These calculated values have been blurred a little, so none is exact.

In the case of a-Al2O3 with a crystalline Ti3Zr overlayer (remark: a learned potential made the glass), the unrelaxed work of separation from approximate r2SCAN meta-GGA is 3.46 J/m².
For a system consisting of a-ZrO2 with a crystalline HfTaN2 overlayer (remark: a learned potential made the glass), the approximate r2SCAN meta-GGA unrelaxed work of separation is about 1.3 J/m².
Evaluating the unrelaxed work of separation for Pt3Ir on amorphous HfSiO4 (remark: a learned potential made the glass) with approximate r2SCAN meta-GGA gives 0.67 J/m².
What does approximate r2SCAN+rVV10 give for the unrelaxed work of separation of the Nb(110)–single-layer BiOBr interface? 0.94 J/m².
This section concerns the Ti(0001)–single-layer WSe2 interface, whose unrelaxed work of separation in approximate r2SCAN+rVV10 is 1.3 J/m².
